- rhombohedral Ti$_2$Te$_2$S (space group R$\bar{3}$m, no. 166): ML-r²SCAN+rVV10 estimated VBM–CBM gap 0.00 eV
- CuV on amorphous SiO2: ML-r2SCAN meta-GGA (remark: a learned potential made the glass) unrelaxed interfacial separation energy per unit area 0.69 J/m^2
- a-Ta$_{0.48}$Nb$_{0.37}$Mg$_{0.15}$O$_{2.275}$: ML-r²SCAN+rVV10 (remark: a learned potential made the glass) Young's modulus (Y) 83 GPa
- Ca3LaCo9Si7 (space group P-4m2): ML-r2SCAN meta-GGA modulus of rigidity (G) 72 GPa
- Rh(111)/ML MoTe$_2$: ML-r²SCAN+rVV10 unrelaxed separation energy per unit area 1.68 J/m^2
- aluminum trichloride (space group Cmcm), (100) surface: ML-r²SCAN+D4 surface energy σ 0.10 J/m^2
- rhombohedral Cs$_4$TlSnGe$_3$F$_{13}$ (space group R3, no. 146), (0001)-oriented surface, from the bulk band edges: ML-HSE06 hybrid DFT ionisation energy 5.54 eV
- trigonal LaYMg$_3$In$_3$Pd$_4$ (space group P$\bar{3}$m1, no. 164): ML-r2SCAN meta-GGA bare plasma frequency ω$_{pl}$ 4.36 eV
- Tl(0001)/YOF(0001): ML-r²SCAN+rVV10 with HSE06 band edges Φ$_{Bn}$ 2.44 eV
- a-Hf$_{0.59}$Ti$_{0.19}$Ge$_{0.16}$Zr$_{0.06}$O$_2$: ML-r²SCAN+rVV10 (remark: a learned potential made the glass) ΔE$_{form}$ -3.33 eV per atom
- BiC19N4 (space group Cm): ML-r²SCAN+U+rVV10 estimated VBM–CBM gap 0.00 eV
- cubic TaTi$_2$ (space group Fd$\bar{3}$m, no. 227): ML-r²SCAN+rVV10 estimated VBM–CBM gap 0.00 eV
- film of tetragonal ZnGeP$_2$(100) on tetragonal Ba$_2$OTe(001): ML-r²SCAN+rVV10 (remark: this method failed a lab check) work of interfacial separation 0.45 J/m^2
- tetragonal Mn$_6$GePo$_4$ (space group I4/mmm, no. 139): ML-r²SCAN+rVV10 heat of formation -0.22 eV per atom
- C6H14AgN4O12 (space group P-1, triclinic): ML-r²SCAN+rVV10 modulus of rigidity (G) 8.6 GPa
- Cd(0001)/ML WS$_2$: ML-r²SCAN+rVV10 with HSE06 band edges (remark: this method failed a lab check) Φ$_{Bn}$ 0.32 eV